- NaAlSi2S6 (space group C2/c): ML-r2SCAN hole Frohlich coupling 2.46
- BaPd(SO4)2 (space group C2/m): ML-r2SCAN hole Frohlich coupling 11.5
- ZnCdO2 (space group Pmmn): ML-r2SCAN hole Frohlich coupling 2.60
- Mg3MoW2O12 (space group P3): ML-r2SCAN hole Frohlich coupling 5.1
- monoclinic Cu₃PN₃S (space group No. 12): ML-r2SCAN hole Frohlich coupling 1.06
- cubic beryllium carbide (space group No. 225): ML-r2SCAN hole Frohlich coupling 0.63
- Tl2MgSnSeS3 (space group P1): ML-r2SCAN hole Frohlich coupling 2.41
- Ba2Cu2HfS5 (space group C2/m): ML-r2SCAN hole Frohlich coupling 1.90
- orthorhombic SnGa₄Se₇ (space group No. 31): ML-r2SCAN hole Frohlich coupling 2.26
- monoclinic NbAlPtO₆ (space group No. 4): ML-r2SCAN hole Frohlich coupling 2.64
- orthorhombic In₇Al₃ScLa₇N₁₈ (space group No. 20): ML-r2SCAN hole Frohlich coupling 1.77
- triclinic Cd₃Ba₅B₂F₂₂ (space group No. 2): ML-r2SCAN hole Frohlich coupling 26.7